Approximate values from a learned model for materials that may not exist (not simulated directly).

compound & space group & case & functional & remark & result \\
\hline
hydrazinium pentazolate & P2_1/c & nitrogen-site vacancy & ML-HSE06 & further charges may be stable & transition level ε(+/0) measured from the VBM 2.96 eV \\
cobalt & Fm-3m & isolated Ge solute atom & ML-r2SCAN & - & ΔH_sol (elemental solute reference) -0.37 eV \\
(1 1 0)-oriented Bi3O4 surface & Fm-3m & - & ML-RPBE & - & DFT-RPBE CO adsorption energy -0.25 eV \\
VTe3O8 & Ia-3 & - & ML-r2SCAN & - & estimated E_gap 1.15 eV \\
NiKBrO6 & P312 & - & ML-r2SCAN & - & modulus of rigidity 30.8 GPa \\
sodium cerate & P2_1/c & V_{Na} migration, ion charge: 1, path: the easiest & ML-HSE06 on a learned potential's paths & - & Em 0.54 eV \\
RaSO3 & R3c & - & ML-r2SCAN & - & static dielectric constant ε0 9.5 \\
CoO & F-43m & neutral O vacancy, O-rich & ML-r2SCAN & - & formation energy 4.34 eV \\
MgCa2Ge2O7 & P-42_1m & - & ML-r2SCAN & without LO-TO splitting & top zone-centre optical mode 867 1/cm \\
(0 0 1)-oriented melilite-type ZnCa2Ge2O7 surface & - & - & ML-r2SCAN & - & E_surf 0.98 J/m^2 \\
magnesium metavanadate & C2/m & chlorine at the oxygen position, at the allowed chemical potentials that minimize its formation energy & ML-r2SCAN with HSE06 band edges & further charges may be stable & E_form (EF at midgap) 0.63 eV \\
amorphous Al0.81Sr0.19O1.405 & - & - & ML-r2SCAN & a learned potential made the glass & estimated energy gap including band tails 4.01 eV \\